Machine-learning estimates, not calculations

crystal; symmetry; system; theory; result
cubic diamond (C); -; Mo atom occupying a C site paired with a Be atom at an interstitial site; ML-estimated HSE06; pair binding energy at total charge +3 -1.36 eV
α-SnO; P4/nmm; F_O substitutional defect as a nearest neighbour of interstitial Li; ML-HSE06; equilibrium binding energy at the valence band's top -0.18 eV
GaP; F-43m; +2 state of the Te_P-V_P pair, zinc-blende; estimated r2SCAN; migration barrier 2.95 eV
monoclinic ZrO2; P21/c; interstitial O beside La in place of one Zr atom; estimated HSE06; fixed-charge binding energy (q = -1) 0.49 eV